Properties predicted by machine learning for real and hypothetical materials (not simulated directly).

Compound	Symmetry	Functional	Estimated band gap [eV]
BaAgB9O15	R3c, #161	ML-DFT (r2SCAN)	4.42